Properties predicted by machine learning (not first-principles results).

Calculations on SrCaAuPt (space group Amm2) with ML-r²SCAN yield a compression modulus of 54 GPa.